Approximate values: calculated results with some random noise added.

In approximate r2SCAN, the lowest energy found relative to the nearest pair (charge 0, 4.37 Å apart) associated with Mg at the Al position adjacent to O at the N position in wurtzite AlN is about 0.72 eV.
Approximate r2SCAN puts the lowest energy found relative to the nearest pair (charge +2, 3.74 Å apart) for Be at the Ga position adjacent to a missing N atom in wurtzite GaN (#186) at about 1.04 eV.
For N at the O position adjacent to Y at the Zr position in m-ZrO2, the lowest energy found relative to the nearest pair (charge -2, 4.94 Å apart) expected from approximate r2SCAN is about -0.09 eV.
We report the approximate r2SCAN lowest energy found relative to the nearest pair (charge -1, 4.78 Å apart) for an indium–oxygen divacancy in cubic In2O3 as about 1.06 eV.
The short answer is that the approximate r2SCAN lowest energy found relative to the nearest pair (charge -2, 4.85 Å apart) for a Ga-on-Zn antisite defect adjacent to a missing In atom in InGaZnO4 (#10, alloy with ordered site occupancy) (remark: Ga_Zn–v_In can rearrange into a lower defect) is about 0.19 eV.
The approximate r2SCAN number for the lowest energy found relative to the nearest pair (charge 0, 3.63 Å apart) of F on O's site next to Y on Ge's site in alpha-quartz GeO2 (P3121) is about 1.34 eV.
The approximate r2SCAN data give the lowest energy found relative to the nearest pair (charge -2, 5.91 Å apart) for Be at the In position adjacent to Be at the In position in zinc-blende InP (#216) as about -0.31 eV.
The lowest energy found relative to the nearest pair (charge -1, 4.57 Å apart) obtained with approximate r2SCAN for F at the O position adjacent to Mg at the Ti position in rutile TiO2 (#136) (remark: sensitive to the host's soft mode) is 0.36 eV.
The entry for F at the O position adjacent to Si at the In position in cubic In2O3 records the approximate r2SCAN lowest energy found relative to the nearest pair (charge +2, 4.78 Å apart) as 0.59 eV.
